# Surrogate-model predictions

BaO (space group P6₃/mmc), hydrogen interstitial (Hᵢ) / an ML model of the study of a defect (r2SCAN, against HSE06's band edges) (remark: further charges may be stable) / defect's formation energy in mid-gap, under the growth that favours it: 0.7 eV
K₂Li₂HfS₄ (space group C2/m), hydrogen interstitial (Hᵢ), growth conditions giving the lowest defect formation energy / ML-r2SCAN+rVV10 with HSE06 band edges (remark: further charges may be stable) / formation energy with Fermi level in mid gap: 1.1 eV
FeSn₂F₆ (space group P1̄), vacant fluorine site (Va_F), growth conditions giving the lowest defect formation energy / ML-r2SCAN+rVV10 with HSE06 band edges (remark: further charges may be stable) / formation energy with Fermi level in mid gap: 1.2 eV
ordered Mg₀.₁₂₅Cd₀.₈₇₅GaPS (space group P1), terbium atom occupying a cadmium lattice site (Tb_Cd), growth conditions giving the lowest defect formation energy / ML-r2SCAN+rVV10 with HSE06 band edges (remark: further charges may be stable) / formation energy with Fermi level in mid gap: 1.2 eV
Sn₃WO₆ (space group C2/c), fluorine interstitial (Fᵢ) / an ML model of the study of a defect (r2SCAN+rVV10, against HSE06's band edges) (remark: further charges may be stable) / defect's formation energy in mid-gap, under the growth that favours it: 0.9 eV
LaP₃O₉ (space group Pnma), vacant phosphorus site (Va_P), growth conditions giving the lowest defect formation energy / ML-r2SCAN with HSE06 band edges (remark: further charges may be stable) / formation energy with Fermi level in mid gap: 4.7 eV
tilasite (CaMg(AsO₄)F), chlorine atom occupying an oxygen lattice site (Cl_O), growth conditions giving the lowest defect formation energy / ML-r2SCAN with HSE06 band edges (remark: further charges may be stable) / formation energy with Fermi level in mid gap: 1.7 eV
K₂Sb₄S₇ (space group C2/c), antimony self-interstitial (Sbᵢ), growth conditions giving the lowest defect formation energy / ML-r2SCAN+rVV10 with HSE06 band edges (remark: further charges may be stable) / formation energy with Fermi level in mid gap: 1.5 eV
ordered Mg₀.₅Zn₀.₅S (space group Pmn2₁), magnesium on the zinc site (Mg_Zn), growth conditions giving the lowest defect formation energy / ML-r2SCAN+rVV10 with HSE06 band edges (remark: further charges may be stable) / formation energy with Fermi level in mid gap: 0.0 eV
Li₆NCl₃ (space group Ibca), chlorine self-interstitial (Clᵢ), growth conditions giving the lowest defect formation energy / ML-r2SCAN with HSE06 band edges (remark: further charges may be stable) / formation energy with Fermi level in mid gap: 2.5 eV
Ti₂Si₂O₇ (space group C2/m), silicon self-interstitial (Siᵢ), growth conditions giving the lowest defect formation energy / ML-r2SCAN with HSE06 band edges (remark: further charges may be stable) / formation energy with Fermi level in mid gap: 4.6 eV
Cu2MgSnSe4 (space group I-4), Ni on Cu's site, in the growth that favours it most / ML-r2SCAN with HSE06 band edges (remark: further charges may be stable) / formation energy with Fermi level in mid gap: 0.5 eV
SiFe₂As₁₂ (space group Pbcn), carbon atom occupying an arsenic lattice site (C_As), growth conditions giving the lowest defect formation energy / ML-r2SCAN with HSE06 band edges (remark: further charges may be stable) / formation energy with Fermi level in mid gap: 3.1 eV
cubic ZrW₂O₈ (space group P2₁3), lanthanum atom occupying a zirconium lattice site (La_Zr) / an ML model of the study of a defect (r2SCAN, against HSE06's band edges, with one trapped carrier's self-interaction removed) (remark: further charges may be stable) / defect's formation energy in mid-gap, under the growth that favours it: 1.2 eV
Ba7Zr(BO3)6 (space group R-3), La on Ba's site, in the growth that favours it most / ML-r2SCAN with HSE06 band edges (remark: further charges may be stable) / formation energy with Fermi level in mid gap: -0.9 eV
CaSc₂TiO₆ (space group R3), zirconium atom occupying a scandium lattice site (Zr_Sc), growth conditions giving the lowest defect formation energy / ML-r2SCAN with HSE06 band edges (remark: further charges may be stable) / formation energy with Fermi level in mid gap: -1.4 eV
CaSnS3 (space group Pnma), interstitial Sn, in the growth that favours it most / ML-r2SCAN with HSE06 band edges (remark: further charges may be stable) / formation energy with Fermi level in mid gap: 1.7 eV
Sr₂CuO₂Br (space group R3̄m), rubidium atom occupying a strontium lattice site (Rb_Sr), growth conditions giving the lowest defect formation energy / ML-r2SCAN with HSE06 band edges (remark: further charges may be stable) / formation energy with Fermi level in mid gap: 0.8 eV
CdBeTe₂ (space group I4̄2d), tellurium self-interstitial (Teᵢ), growth conditions giving the lowest defect formation energy / ML-r2SCAN+rVV10 with HSE06 band edges (remark: further charges may be stable) / formation energy with Fermi level in mid gap: 2.6 eV
AlSb, vacant antimony site (Va_Sb), growth conditions giving the lowest defect formation energy / ML-r2SCAN with HSE06 band edges (remark: further charges may be stable) / formation energy with Fermi level in mid gap: 3.3 eV
SrNiO₂ (space group R3̄m), gold interstitial (Auᵢ) / an ML model of the study of a defect (r2SCAN, against HSE06's band edges) (remark: further charges may be stable) / defect's formation energy in mid-gap, under the growth that favours it: 5.1 eV
Na3Ce2PuS6 (space group C2/m), Si on Ce's site, in the growth that favours it most / ML-r2SCAN+rVV10 with HSE06 band edges (remark: further charges may be stable) / formation energy with Fermi level in mid gap: 1.7 eV
LuTaO4 (space group C2/c), La on Lu's site, in the growth that favours it most / ML-r2SCAN with HSE06 band edges (remark: further charges may be stable) / formation energy with Fermi level in mid gap: 0.6 eV
LiNiBO₃ (space group C2/c), hydrogen interstitial (Hᵢ) / an ML model of the study of a defect (r2SCAN, against HSE06's band edges) (remark: further charges may be stable) / defect's formation energy in mid-gap, under the growth that favours it: 1.8 eV
BaSr₂RhO₆ (space group P2₁/c), barium self-interstitial (Baᵢ), growth conditions giving the lowest defect formation energy / ML-r2SCAN with HSE06 band edges (remark: further charges may be stable) / formation energy with Fermi level in mid gap: 3.0 eV
Sr₂ZnO₃ (space group Pnma), chlorine atom occupying an oxygen lattice site (Cl_O), growth conditions giving the lowest defect formation energy / ML-r2SCAN with HSE06 band edges (remark: further charges may be stable) / formation energy with Fermi level in mid gap: 1.1 eV
ordered Mg₀.₅Zn₀.₅O (space group P6₃/mmc), hydrogen interstitial (Hᵢ) / an ML model of the study of a defect (r2SCAN, against HSE06's band edges) (remark: further charges may be stable) / defect's formation energy in mid-gap, under the growth that favours it: 0.9 eV
Tl₂Si₂Se₅ (space group Cmcm), selenium on the silicon site (Se_Si), growth conditions giving the lowest defect formation energy / ML-r2SCAN with HSE06 band edges (remark: further charges may be stable) / formation energy with Fermi level in mid gap: 1.3 eV
C₄H₄BaO₆ (space group P2₁/c), vacant oxygen site (Va_O), growth conditions giving the lowest defect formation energy / ML-r2SCAN+rVV10 with HSE06 band edges (remark: further charges may be stable) / formation energy with Fermi level in mid gap: 1.5 eV
La₂NbTe₃Pb₄I₃ (space group P4̄2₁c), hydrogen interstitial (Hᵢ) / an ML model of the study of a defect (r2SCAN+rVV10, against HSE06's band edges) (remark: further charges may be stable) / defect's formation energy in mid-gap, under the growth that favours it: 1.1 eV
AgZn₃GaS₅ (space group P1), copper atom occupying a zinc lattice site (Cu_Zn), growth conditions giving the lowest defect formation energy / ML-r2SCAN with HSE06 band edges (remark: further charges may be stable) / formation energy with Fermi level in mid gap: 0.0 eV